Q: What does ML-r²SCAN+rVV10 give for Ra(PF6)2 (F-43m)?
A: The formation energy is -3.1 eV per atom.

Q: What does ML-r2SCAN give for ScMgRhAl3 (Pmma)?
A: The formation energy is -0.6 eV per atom.

Q: What does ML-r2SCAN give for RbNiPdF5 (Imma)?
A: The formation energy is -2.1 eV per atom.

Q: What does ML-r2SCAN give for BaNiAlSi2 (I-4m2)?
A: The formation energy is -0.4 eV per atom.

Q: What does ML-HSE06+D3 give for SnSeO2 (P21/c)?
A: The formation energy is -1.0 eV per atom.

Q: What does ML-r²SCAN+U give for Zr3Mo4Pd2Rh3O24 (Cmm2)?
A: The formation energy is -2.0 eV per atom.

Q: What does ML-r2SCAN give for MgAgSnAs3Se (Imma)?
A: The formation energy is -0.3 eV per atom.

Task: estimate the ML-r2SCAN result for SrCoP (P2_13).
Answer: formation energy -0.8 eV per atom

Q: What does ML-HSE06 give for Tb2PbO (P4/nmm)?
A: The formation energy is -1.9 eV per atom.

Task: estimate the ML-HSE06 result for Ba3AgW4(AsSe4)8 (P1).
Answer: formation energy -0.4 eV per atom

Q: What does ML-r2SCAN give for SrHf7Fe31B11Rh2 (Amm2)?
A: The formation energy is -0.3 eV per atom.

Q: What does ML-r²SCAN+D4 give for La14Ta3In3Te2Se6 (P-6m2)?
A: The formation energy is -1.3 eV per atom.